Estimates, from a fitted model

Columns: ML-estimated bandgap [electron-volts]; ML-estimated modulus of rigidity [GPa]; ML-estimated thermal conductivity [W/(m K)]; ML-estimated volume per atom V₀ [Å^3]; ML-estimated formation enthalpy [eV/atom]
Ga2Cu0.7Ag0.3S3.5: 2.42 29.8 2.16 20.1 -0.79
Cd2GaAgSe4: 1.44 16.7 1.24 26.2 -0.60
K2ZrBr2Cl4: 3.69 8.3 0.77 29.8 -2.12
RbSn2Cl5 (I4/mcm): 3.96 9.0 0.55 29.3 -1.42
Li2SrSi0.02Ge0.98Se4: 2.55 18.6 1.47 23.9 -1.27
CuSbP2S6: 1.72 15.1 1.42 21.8 -0.30
CsNd0.98Er0.02Te2: 2.26 16.1 1.15 40.6 -1.63
Co1.95Zn0.05Te3O8: 3.48 23.3 1.74 14.51 -1.22
CrC4NO10: 3.27 13.9 3.11 15.34 -1.23
Cd0.02In0.96Te0.04As0.98: 0.54 27.1 8.8 28.0 -0.28
Cs2Na0.8Li0.2InCl6: 4.91 11.8 0.70 28.9 -1.99
LaGa5NiSe10: 1.70 22.3 0.93 24.3 -0.91
Al0.56Ga0.44As: 2.10 43.6 17.4 22.6 -0.52
BiI0.16Br0.84O: 2.15 21.8 0.86 21.5 -1.15
CsHoHgSe3: 2.47 15.9 0.59 30.6 -1.39
Cs2Cd3I8: 3.29 5.4 0.327 43.5 -1.04
Cs4CuSb2F12: 2.50 10.0 0.71 20.0 -2.61
Zn0.99Mn0.01Se: 2.74 27.9 11.6 22.8 -0.85
K2TeC2: 2.97 11.4 2.43 26.9 -0.29
BOF: 9.80 18.7 7.7 11.22 -2.82
PtCuO2: 1.26 51 12.5 11.51 -0.67
TlCuTeS3: 1.39 14.2 0.78 24.2 -0.20
RbNbPbO4: 3.65 18.9 1.06 18.17 -2.25
Ca5Nb4O15: 4.06 68 1.93 12.42 -3.20